tetragonal KNaCaGaP (No. 136) was studied in ML-r2SCAN, where its bulk resistivity at room temperature equals 57 micro-ohm cm.
cubic Nb6AuGa (No. 200) was studied in ML-r2SCAN, where its plasma energy ħω_p equals 3.49 eV.
The (010) surface of Pd3Al (Pnma) was studied in an ML model of the study of adsorption in HSE06+D4 (starting from r2SCAN's structures), where its energy of adsorption of HCOO from the D4-corrected HSE06 hybrid functional equals -1.72 eV.
amorphous Ba0.7Si0.3O1.3 on a ML MoS2 substrate was studied in ML-r2SCAN with hybrid band edges (remark: a learned potential made the glass; this method failed a lab check), where its conduction band offset Ec(insulator) − Ec(semiconductor) equals 3.50 eV.
Within ML-r2SCAN+rVV10 with HSE06 band edges, monolayer HfSe2 on TiSe2 (remark: this method failed a lab check) is found to have an electron Schottky barrier of 0.66 eV.
Within ML-r2SCAN, tetragonal BeCdPd8S5O5 (No. 87) is found to have a shear modulus of 26.6 GPa.
Within ML-HSE06, orthorhombic HgGa2O4 (No. 21) is found to have a clamped-ion dielectric permittivity ε(∞) of 3.75.
Within ML-r2SCAN, triclinic BaZr4Be3Si5O22 (No. 2) is found to have a static εr of 11.6.
Within ML-PBEsol, ScCoPdMg (F-43m) is found to have a ΔEf of -0.45 eV atom⁻¹.
Within ML-r2SCAN+rVV10, amorphous B–Si–Al–O (14.7 at.% B, 12 at.% Si, 10.9 at.% Al and 62.4 at.% O) (remark: a learned potential made the glass) is found to have a density (d) of 2.22 g/cm3.
monoclinic Mg9Zn3SnGeSe14 (No. 6) (temperature: 300) was studied in ML-r2SCAN+rVV10, where its isotopically pure average lattice thermal conductivity at 300 K (r2SCAN, BTE) equals 2.65 W/m·K.
trigonal Sr3Bi2Al2O3 (No. 143) was studied in ML-r2SCAN, where its shear modulus equals 28.0 GPa.
Within ML-r2SCAN+rVV10, ZrN(100)/ML MoS2 is found to have an energy per unit area to separate the interface into unrelaxed slabs of 1.27 J/m².
Within ML-r2SCAN, trigonal Cu4CrSe5 (No. 156) (remark: without LO-TO splitting) is found to have an ω_max(Γ) of 319 cm^-1.
Within ML-HSE06 + spin-orbit coupling, GaAs0.875P0.125/GaAs on Si0.3125Ge0.6875(001) (remark: this method failed a lab check) is found to have a valence band offset Ev(first layer) − Ev(second layer) of -0.06 eV.
Within ML-r2SCAN+rVV10, monoclinic Rb3Au2TlSn2 (No. 6) is found to have a hole effective mass of 0.71 m₀.
Within ML-r2SCAN with HSE06 band edges, HfCo deposited on AlN(0001) (remark: this method failed a lab check) is found to have an electron Schottky barrier of 2.66 eV.
a (0001)-oriented trigonal TiZn2 surface (No. 164) was studied in ML-r2SCAN+rVV10, where its work function φ equals 4.36 eV.
rhombohedral SrCdS2 (No. 166) was studied in ML-HSE06+D3, where its estimated band gap Eg equals 3.08 eV.
Within ML-r2SCAN, orthorhombic ErScGe2 (No. 26) is found to have a plasma energy ħω_p of 3.64 eV.
Within ML-r2SCAN with HSE06 band edges, TiCu deposited on CdSe(000-1) (remark: this method failed a lab check) is found to have an electron Schottky barrier of 0.05 eV.
Within an ML model of the study of a defect (r2SCAN, against HSE06's band edges), interstitial Ag (Ag_i) in trigonal SiO2 (No. 154) (remark: further charges may be stable) is found to have a defect formation energy E_f (EF at midgap, most favorable chemical potentials) of 2.50 eV.
The (100) surface of Cd(C6H6AsO2)Cl·H2O (C2/c) was studied in ML-r2SCAN+rVV10, where its surface energy equals 0.17 J/m².
A neutral O monovacancy (VO) in monoclinic Pb20Cu5Ir7O44 (No. 6) (O-rich) was studied in ML-r2SCAN, where its formation enthalpy equals 0.42 eV.